Machine-learning estimates, not calculations

hexagonal GaN, Te_N-C_i complex by estimated HSE06 -> binding energy for E_F pinned at mid-gap -0.12 eV
wurtzite AlN, As substituting for N paired with Mg at a site normally held by Al at nearest-neighbour distance by estimated HSE06 -> charge-conserving binding energy for As_N(0) + Mg_Al(-1) → As_N–Mg_Al(-1) -0.12 eV